Within ML-r2SCAN+rVV10, CsTaCl3 (R-3) is found to have a shear modulus of 8.5 GPa.